Approximate values from a learned model for real and hypothetical materials:

When a (31-3)-oriented surface of N5Zn3 (C2/c, No. 15) is calculated with ML-r2SCAN, the electron work function is 4.24 eV.
We ran ML-r2SCAN+rVV10 on Na2LiTaSe4 (P-42m, No. 111) (temperature: 300) and found that its average LTC at 300 K excluding isotope scattering, from r2SCAN Boltzmann transport calculations is 0.89 W/mK.
We ran ML-HSE06 with spin–orbit coupling on the ZnS0.125Se0.375Te0.5/GaAs0.4375P0.1875Sb0.375 interface, pseudomorphic on GaAs0.25Sb0.75(001) (remark: this method failed a lab check) and found that its CBO (second layer − the first layer) is -0.50 eV.
We ran ML-r2SCAN on TiTa6C3S6 (C2/m) and found that its estimated band gap E_g is 0.00 eV.
When Ca2ZnSnF8 (Pmn21, No. 31) is calculated with ML-r2SCAN (remark: without LO-TO splitting), the highest optical phonon frequency at Γ is 459 cm⁻¹.
We ran ML-r2SCAN+rVV10 on C7H13Cl3Se3 (P21, No. 4) and found that its rigidity modulus is 5.1 GPa.
We ran ML-HSE06 with spin–orbit coupling on the HgxCd1−xS (x = 0.4375)/In0.0625Al0.625Ga0.3125As0.1875Sb0.8125 interface, pseudomorphic on ZnTe(110) (remark: this method failed a lab check) and found that its VBO (first layer − the second layer) is -1.18 eV.
We ran ML-r2SCAN on Sr2Zn3HfGe4 (P-4m2, No. 115) and found that its plasma frequency ω_p is 4.41 eV.
When Cs2InCl5 (Pnma, No. 62) is calculated with ML-HSE06, the estimated band gap E_g is 4.61 eV.
We ran ML-r2SCAN+rVV10 with HSE06 band edges on Ima2 Ca2Al2O5(010) on I-42d SiO2(001) and found that its VBO (film − the substrate) is 2.53 eV.
When HfSeS2 (P21/m, No. 11) is calculated with ML-r2SCAN+rVV10, the estimated band gap E_g is 0.82 eV.
We ran ML-r2SCAN on the Sc3FeC4/3C-SiC(001) interface and found that its specific interface energy γ_i is 1.72 J/m².
When YAlGa6Ni5Ir (R32, No. 155) is calculated with ML-r2SCAN, the rigidity modulus is 65 GPa.
When a (20-1)-oriented surface of ordered Rb0.5Na0.5ReO4 (C2/m, No. 12) is calculated with ML-r2SCAN, the γ_surf is 0.18 J/m².
When amorphous Ge0.8Si0.2O1.22N0.52 on 4H-SiC is calculated with ML-r2SCAN with hybrid band edges (remark: a learned potential made the glass; this method failed a lab check), the conduction band offset (insulator relative to the semiconductor) is 0.17 eV.
We ran ML-r2SCAN with HSE06 band edges on an Al-on-W antisite (AlW) in Al2WO6 (P42/mnm, No. 136) (growth conditions giving the lowest defect formation energy) (remark: further charges may be stable) and found that its formation energy with the Fermi level at midgap is 3.41 eV.
When a Mn atom occupying a Cu lattice site (Mn_Cu) in Cu6NbVTe8 (P-42m, No. 111) is calculated with ML-r2SCAN+rVV10 with HSE06 band edges (remark: further charges may be stable), the E(-/0) - E_VBM is 0.81 eV.
We ran ML-r2SCAN on RbTeP2OsO10 (P2/c, No. 13) and found that its electron band mass is 9.2 mₑ.
We ran ML-r2SCAN+rVV10 on Fm-3m Li2Se(110) on Pm-3m CsCl(110) (remark: this method failed a lab check) and found that its work of separation (WoS) is 0.44 J/m².
When the InxAl1−xSb (x = 0.1875)/In0.25Al0.5625Ga0.1875As0.4375Sb0.5625 interface, pseudomorphic on InAs(001) is calculated with ML-HSE06 with spin–orbit coupling (remark: this method failed a lab check), the CBO (second layer − the first layer) is -0.33 eV.
We ran ML-r2SCAN on SmNiGe2 (Cmcm, No. 63) and found that its plasma frequency ω_p is 4.56 eV.
When Zr5Ge3 on β-Ga2O3(-201) is calculated with ML-r2SCAN, the specific interface energy γ_i is -2.90 J/m².
We ran ML-r2SCAN on Ba3ZnIn4Ga4 (P2/m, No. 10) and found that its plasma frequency ω_p is 3.50 eV.
When pyrite-type ZnS2 is calculated with ML-r2SCAN, the ε_elec from r2SCAN is 7.45.